# A fitted model's guesses for materials that may not exist

Q: What does ML-HSE06 give for Mg3NbO5 (P1)?
A: The predicted E_gap is 1.8 eV.

Q: What does ML-HSE06 give for triclinic B14H6N6Te (No. 1)?
A: The predicted E_gap is 2.4 eV.

Q: What does ML-HSE06 give for orthorhombic LaAg2Bi2 (No. 63)?
A: The predicted E_gap is 0.0 eV.

Task: estimate the ML-HSE06 result for monoclinic GaSbP2O6F2 (No. 6).
Answer: predicted E_gap 5.0 eV

Q: What does ML-HSE06 give for tetragonal MnWF6 (No. 81)?
A: The predicted E_gap is 2.4 eV.

Task: estimate the ML-HSE06 result for monoclinic sodium beryllate (No. 12).
Answer: predicted E_gap 4.5 eV

Task: estimate the ML-HSE06 result for La3Ag3Au2 (P-62m).
Answer: predicted E_gap 0.0 eV

Task: estimate the ML-DD-RSH-CAM with spin-orbit coupling result for AgAl9P4Se8 (C2).
Answer: predicted E_gap 2.5 eV

Task: estimate the ML-DD-RSH-CAM with spin-orbit coupling result for AgBiS2 (Fd-3m).
Answer: predicted E_gap 1.1 eV

Task: estimate the ML-HSE06 result for monoclinic Ca2YSbO6 (No. 14).
Answer: predicted E_gap 5.8 eV

Q: What does ML-GW (G₀W₀@r²SCAN) give for triclinic V2O3(OH)3 (No. 2)?
A: The predicted E_gap is 2.0 eV.

Q: What does ML-HSE06 give for monoclinic Rb7Cu2Hg2Pd2F19 (No. 8)?
A: The predicted E_gap is 3.3 eV.